compound & method & remark & band offset VBM(first layer) − VBM(second layer) [eV] \\
\hline
interface of CdSe with In$_{0.25}$Al$_{0.375}$Ga$_{0.375}$As$_{0.1875}$Sb$_{0.8125}$, strained to ZnTe (001) & ML-HSE06+SOC & this method failed a lab check & -1.29 \\